Surrogate-model predictions

{"compound": "hexagonal Co(10-10)/cubic LaPt2(111) interface", "method": "ML-r²SCAN+rVV10", "work of separation [J/m²]": 3.1}
{"compound": "tetragonal ZnSnP2(110)/rutile-type CoF2(100) interface", "method": "ML-r²SCAN+rVV10", "work of separation [J/m²]": 0.6}
{"compound": "B1 HoAs(100)/antifluorite K2Te(111) interface", "method": "ML-r²SCAN+rVV10", "remark": "this method failed a lab check: work of separation", "work of separation [J/m²]": 0.3}
{"compound": "hexagonal Zr(10-10)/orthorhombic Ni3B(001) interface", "method": "ML-r²SCAN+rVV10", "work of separation [J/m²]": 5.7}
{"compound": "fluorite-type PtIn2(111)/hexagonal Na3Sb(0001) interface", "method": "ML-r²SCAN+rVV10", "remark": "this method failed a lab check: work of separation", "work of separation [J/m²]": 0.8}
{"compound": "orthorhombic GeS(100)/trigonal Tm2O2S(0001) interface", "method": "ML-r²SCAN+rVV10", "work of separation [J/m²]": 0.6}
{"compound": "Fe(110) on TiAl-ended Ti3AlC(111) (antiperovskite structure)", "method": "ML-r²SCAN+rVV10", "remark": "this method has passed no lab check, and failed one on pairs that react", "work of separation [J/m²]": 4.8}
{"compound": "rhombohedral PtTe(0001)/cubic Cu3Au(111) interface", "method": "ML-r²SCAN+rVV10", "work of separation [J/m²]": 1.3}
{"compound": "CuAu(101) on LiNbO3(11−20) (lithium niobate structure)", "method": "ML-r²SCAN+rVV10", "remark": "this method failed a lab check: a work of adhesion's change between two substrates", "work of separation [J/m²]": 1}
{"compound": "tetragonal PbClF(001)/tetragonal CdSnP2(100) interface", "method": "ML-r²SCAN+rVV10", "work of separation [J/m²]": 0.5}
{"compound": "orthorhombic perovskite NaMgF3(010)/orthorhombic antiperovskite Ba3GeO(010) interface", "method": "ML-r²SCAN+rVV10", "work of separation [J/m²]": 0.8}
{"compound": "cubic Ge(111)/hexagonal PrBr3(10-10) interface", "method": "ML-r²SCAN+rVV10", "work of separation [J/m²]": 0.4}
{"compound": "P4/mbm Hf3Si2(110) on Fm-3m Al(100)", "method": "ML-r²SCAN+rVV10", "work of separation [J/m²]": 3.6}
{"compound": "cubic Nb3Pt(111)/hexagonal InN(0001)A interface", "method": "ML-r²SCAN+rVV10", "remark": "this method failed a lab check: work of separation", "work of separation [J/m²]": 4.2}
{"compound": "I-42m Cu2CdSnS4(001) on P4/nmm LaCuOS(001)", "method": "ML-r²SCAN+rVV10", "work of separation [J/m²]": 1}
{"compound": "R-3 BaSnF6(01-12) on P2/c YTaO4(001)", "method": "ML-r²SCAN+rVV10", "work of separation [J/m²]": 0.9}
{"compound": "cubic ScPd3(111)/full-Heusler Co2FeGa(100) interface", "method": "ML-r²SCAN+rVV10", "work of separation [J/m²]": 3.5}
{"compound": "orthorhombic YSi(111)/β-CdUO4(010) interface", "method": "ML-r²SCAN+rVV10", "remark": "this method failed a lab check: work of separation", "work of separation [J/m²]": 1.9}
{"compound": "bcc Cs(100)/post-perovskite CaPtO3(011) interface", "method": "ML-r²SCAN+rVV10", "remark": "this method failed a lab check: work of separation", "work of separation [J/m²]": 1.9}
{"compound": "Pm-3m LaCd(100) on Pm-3m PrHg(110)", "method": "ML-r²SCAN+rVV10", "work of separation [J/m²]": 1.7}
{"compound": "P4/mmm Sr2Nb5O9(001) on I41md NbAs(001)", "method": "ML-r²SCAN+rVV10", "work of separation [J/m²]": 2.5}
{"compound": "orthorhombic Ta5B6(010)/tetragonal TiAl3(112) interface", "method": "ML-r²SCAN+rVV10", "work of separation [J/m²]": 5.1}
{"compound": "cubic Pd3Sn(111)/tetragonal PrSF(001) interface", "method": "ML-r²SCAN+rVV10", "remark": "this method failed a lab check: work of separation", "work of separation [J/m²]": 1.1}
{"compound": "cubic ZnS(110)/tetragonal MgF2(100) interface", "method": "ML-r²SCAN+rVV10", "work of separation [J/m²]": 0.3}
{"compound": "trigonal Mg3Sb2(01-11)/cubic Li2Te(111) interface", "method": "ML-r²SCAN+rVV10", "work of separation [J/m²]": 0.3}
{"compound": "Fm-3m Ag(100) on R-3 Pd20Te7(01-12)", "method": "ML-r²SCAN+rVV10", "work of separation [J/m²]": 2.1}
{"compound": "Fm-3m TiN(100) on I-42d AgGaSe2(101)", "method": "ML-r²SCAN+rVV10", "remark": "this method failed a lab check: work of separation", "work of separation [J/m²]": 0.7}
{"compound": "Ni(111) on BaO-terminated BaSnO3(001)", "method": "ML-r²SCAN+rVV10", "remark": "this method failed a lab check: a work of adhesion's change between two substrates", "work of separation [J/m²]": 0.8}
{"compound": "L12 PaIr3(100)/4H SiC(11-20) interface", "method": "ML-r²SCAN+rVV10", "remark": "this method failed a lab check: work of separation", "work of separation [J/m²]": 3.8}
{"compound": "Pm-3m VRh3(111) on F-43m ZnS(110)", "method": "ML-r²SCAN+rVV10", "remark": "this method failed a lab check: work of separation", "work of separation [J/m²]": 1.9}
{"compound": "monoclinic LuNbO4(110)/trigonal MgBe2N2(0001) interface", "method": "ML-r²SCAN+rVV10", "work of separation [J/m²]": 1}
{"compound": "Cu3Au-type HfIr3(100)/trigonal Sc2C(0001) interface", "method": "ML-r²SCAN+rVV10", "work of separation [J/m²]": 5.2}